Rough figures, taken from calculations and perturbed at random

{"compound": "monoclinic HfO₂", "space_group": "P2₁/c, #14", "system": "defect pair of a C atom occupying an O lattice site and a S atom occupying an O lattice site", "method": "approximate DFT-HSE06", "remark": "a level of C_O–S_O may be missing", "(0/2-) CTL below the CBM [eV]": 1.69}